formula, symmetry, functional, estimated band gap including spin-orbit coupling [eV]
Ca3O2F2, P2_1/c, ML-HSE06, 5.49
Pt9Ga2Al, P4/mmm, ML-r²SCAN, 0.00